## Mn [I-43m], Pd at infinite dilution
ML-r2SCAN results
solution energy referenced to the solute's elemental chemical potential: -0.81 eV

## Y [P6/mmm], dilute Cu solute
ML-r2SCAN results
solution energy referenced to the solute's elemental chemical potential: 0.38 eV